Estimates from a network trained on simulations for materials that may not exist (not first-principles results).

Q: What does ML-r²SCAN+rVV10 with HSE06 band edges give for monolayer HfSe2 on NbSe2 (remark: this method failed a lab check)?
A: The Schottky barrier to the conduction band is 0.88 eV.

Q: What does ML-r²SCAN+rVV10 with HSE06 band edges give for single-layer antimonene on a Pb(100) electrode (remark: this method failed a lab check)?
A: The Schottky barrier to the conduction band is 0.68 eV.

Q: What does ML-r²SCAN+rVV10 with HSE06 band edges give for monolayer PtS2 on CoSi2(110) (remark: this method failed a lab check)?
A: The Schottky barrier to the conduction band is 1.10 eV.

Task: estimate the ML-r²SCAN+rVV10 with HSE06 band edges result for single-layer α-In₂Se₃ (tetrahedral In down) on an Ag(111) electrode (remark: this method failed a lab check).
Answer: Schottky barrier to the conduction band 0.17 eV